Machine-learning estimates, not calculations

Compound & Functional & Remark & Interfacial work of separation [J m-2] \\
\hline
F-43m CdS(100) on P63/mmc LaSeF(10-10) & ML-estimated r2SCAN+rVV10 & - & 0.8 \\
I-42m Zr3GeO8(001) on P-31m CdAs2O6(10-10) & ML-estimated r2SCAN+rVV10 & - & 2.39 \\
interface between La (001) and γ-LiAlO2-structured LiAlO$_{2}$ (100) & ML-estimated r2SCAN+rVV10 & this method failed a lab check: a work of adhesion's change between two substrates & 0.46 \\
orthorhombic BaZnF$_{4}$ (010)/orthorhombic SrSnO$_{3}$ (001) & ML-estimated r2SCAN+rVV10 & - & 1 \\